These calculated values have been blurred a little, so none is exact

We ran approximate HSE06 on a C atom occupying an O site next to a vacant O site in monoclinic ZrO2 (space group P21/c) (remark: C_O–v_O(+8) is lower with its parts further apart; the host may rearrange around C_O–v_O(+8); C_O–v_O(+8) may not be converged; C_O–v_O(+6) may not be converged) and found that its thermodynamic charge transition level (+8/+6) from the valence band is 1.74 eV. We ran approximate r2SCAN on vacancy-mediated P diffusion in SiC (space group F-43m) (3C, on Si's site, paired with a vacancy of Si, charge +1) (remark: In r2SCAN the search met a form with two or more host atoms on other elements' sites, 3.4 eV under the path's top; The program warned of excitonic_instability at the lowest form or on the highest hop, so an electronic state may not be the lowest; At the highest saddle the closed shell isn't the lowest electronic state; If the spin changes on the way, to 2 unpaired electrons, the barrier in r2SCAN could be as low as 5.68 eV; If the spin changes on the way, to 2 unpaired electrons, the barrier in HSE06 could be as low as 6.40 eV) and found that its migration barrier (in all three dimensions) is 5.95 eV. When a complex of S in place of one O atom and S on the O site in monoclinic HfO2 is calculated with approximate HSE06 (remark: a level of S_O–S_O may be missing), the binding energy of the complex formed via S_O(0) + S_O(0) → S_O–S_O(0) is 0.7 eV. We ran approximate HSE06 on the O_N substitutional defect immediately neighbouring the C_N substitutional defect in wurtzite GaN (space group P63mc) and found that its binding energy (positive if they attract) (between neutral defects) is 2.97 eV.